Surrogate-model predictions

At the surrogate r²SCAN level, silver diffusing interstitially in Al2O3 in C2/m (θ-phase, 2+ charge state) shows a migration barrier of 0.37 eV.
At the surrogate HSE level, a pair made of a nickel interstitial defect and rhenium substituting for zinc (Ni_i–Re_Zn) in zinc-blende ZnS shows a binding energy (positive if they attract) (Fermi level at the valence band's top) of -1.43 eV.
According to estimated HSE, a pair made of strontium substituting for indium and gallium substituting for phosphorus (SrIn–GaP) in InP (remark: shallow levels aren't counted) has a transition level above valence band (-1/-2) of 1.25 eV.
At the estimated r²SCAN level, vacancy-assisted diffusion of substitutional vanadium on carbon sites in SiC in P6_3mc (4H, neutral charge state) shows a migration barrier of 4.63 eV.
According to ML-HSE, a pair made of magnesium substituting for boron and bromine substituting for nitrogen (MgB–BrN) in c-BN has a binding energy (positive if they attract) (between neutral defects) of 5.54 eV.
At the estimated HSE level, a pair made of a manganese interstitial defect and a tin substitutional (Mn_i–Sn_C) in C in Fd-3m shows a binding energy (positive if they attract) (Sn_C(0) + Mn_i(0) → Sn_C–Mn_i(0)) of 0.88 eV.
At the estimated HSE level, K on Si's site next to interstitial H in alpha-quartz SiO2 in P3221 (remark: shallow levels aren't counted) shows a transition level above valence band (0/-1) of 2.36 eV.
According to ML-HSE, In on Zr's site next to Sc on Zr's site in monoclinic ZrO2 in P21/c (remark: shallow levels aren't counted) has a transition level above valence band (0/-2) of 1.17 eV.
According to ML-estimated HSE, a pair made of a missing aluminum atom and niobium substituting for aluminum (VAl–NbAl) in AlN (remark: shallow levels aren't counted) has a transition level above valence band (0/-1) of 1.98 eV.
At the ML-estimated r²SCAN level, palladium diffusing interstitially in In2O3 in Ia-3 (bixbyite, 3+ charge state) shows a migration barrier of 1.13 eV.
According to ML-HSE, a pair made of phosphorus substituting for oxygen and boron substituting for scandium (PO–BSc) in cubic Sc2O3 has a binding energy (positive if they attract) (B_Sc(0) + P_O(+7) → B_Sc–P_O(+7)) of 3.11 eV.
According to estimated r²SCAN, iron diffusing interstitially in MgO (1+ charge state) has a migration barrier of 0.41 eV.